ML estimates for materials that may not exist

[ML-r²SCAN] Ga₃₆PtSi₂₃ (space group Pmm2), (201)-oriented surface: surface energy per unit area = 0.99 J/m^2
[ML-r²SCAN] SiCuGe3 (space group I4mm), (112) surface: surface energy per unit area = 0.75 J/m^2